Estimated by a model fitted to DFT

compound  space group  case  method  result
Si (silicon)  -  substitutional indium dopant paired with a vanadium interstitial defect  surrogate DFT-HSE06  complex binding energy (> 0 is attractive) for neutral defects 1.54 eV
cuprite cuprous oxide  #224  interstitial manganese (Mn_i) diffusion, q = +1  ML-estimated DFT-HSE06  migration barrier 0.62 eV
SiC  F-43m  O migration by the vacancy mechanism, 3C, on Si's site, paired with a vacancy of Si, charge +1  ML-predicted DFT-HSE06  migration barrier 7.47 eV
ZrSiO4  I41/amd  Hf on Zr's site next to W on Zr's site  surrogate DFT-HSE06  complex binding energy (> 0 is attractive) for Hf_Zr^{0} + W_Zr^{+} -> (Hf_Zr–W_Zr)^{+} 0.01 eV